Estimated by a model fitted to DFT

Compound, Method, Remark, Work of separation [J/m²]
Hf2Te(001) (C2/m) on HfGe2(010) (Cmcm), ML-r²SCAN+rVV10, -, 1.76
Pnma Ni2Si(001) on P63/mmc V2AlC(0001), ML-r²SCAN+rVV10, -, 4.85
Tl(0001)/Li2O(110) interface, ML-r²SCAN+rVV10, this method failed a lab check: a work of adhesion's change between two substrates, 0.53
Na(110) (Im-3m) on Pt(111) (Fm-3m), ML-r²SCAN+rVV10, -, 2.17
Fm-3m HfN(100) on P63/mmc Ti3AlC2(0001), ML-r²SCAN+rVV10, -, 2.57
NbIr3(100) (Pm-3m) on CoGa3(001) (P4_2/mnm), ML-r²SCAN+rVV10, -, 4.87
CuAl2(101) (I4/mcm) on Hf3Te2(001) (I4/mmm), ML-r²SCAN+rVV10, -, 0.46
Pa-3 RuS2(100) on I-42m Cu2CdGeSe4(001), ML-r²SCAN+rVV10, -, 1
Ag(110) (Fm-3m) on Rh(111) (Fm-3m), ML-r²SCAN+rVV10, -, 2.82
Pd(110) (Fm-3m) on LaTe(100) (Fm-3m), ML-r²SCAN+rVV10, -, 2.96
RbI(100) (Fm-3m) on SrF2(111) (Fm-3m), ML-r²SCAN+rVV10, -, 0.2
Ti2AlN(0001) (P6_3/mmc) on Pd2B(110) (Pnnm), ML-r²SCAN+rVV10, -, 4.07
Nb(110)/W-terminated W2B(001) interface, ML-r²SCAN+rVV10, "this method has passed no lab check, and failed one on pairs that react", 5.7
La2O2S(0001) (P-3m1) on MoS2(0001) (P6_3/mmc), ML-r²SCAN+rVV10, -, 0.45
Im-3m Li(110) on Pnma Cr3C2(001), ML-r²SCAN+rVV10, -, 2.14
TiAl(101)/Ni2Si(101) interface, ML-r²SCAN+rVV10, "this method has passed no lab check, and failed one on pairs that react", 3.79
In2Ge2O7(110) (C2/m) on B6As(10-11) (R-3m), ML-r²SCAN+rVV10, -, 2.4
Nb3Au(111) (Pm-3n) on K(100) (Im-3m), ML-r²SCAN+rVV10, -, 1.07
P4/mmm NbRu(110) on Immm V3B4(001), ML-r²SCAN+rVV10, -, 5.26
Hf5Al3N(10-10) (P6_3/mcm) on Cu2SiSe3(010) (Cc), ML-r²SCAN+rVV10, this method failed a lab check: work of separation, 2.12
LaRh2(111) (Fd-3m) on W5Si3(101) (I4/mcm), ML-r²SCAN+rVV10, -, 3.25
PrAlO3(11-20) (R-3c) on K3OI(110) (Pm-3m), ML-r²SCAN+rVV10, -, 0.36
Ni2Si(001) (Pnma) on Bi12GeO20(110) (I23), ML-r²SCAN+rVV10, this method failed a lab check: work of separation, 1.21
NbC(100) (Fm-3m) on BaZrO3(100) (Pm-3m), ML-r²SCAN+rVV10, this method failed a lab check: work of separation, 1.04